# Learned estimates of DFT results for known or invented materials (not calculations)

ML-r2SCAN+rVV10 gives As10 Na10 Rb11 Sc3 (C2/c) (300 K) a frequency ω at which the normalized cumulative κ$_L$ reaches 50% of 23 1/cm. ML-r2SCAN gives C1 N2 O2 Tl2 (P$\bar{3}$m1) (300 K) a lattice contribution to the thermal conductivity with 100 nm grains of 1.0 W/(m K).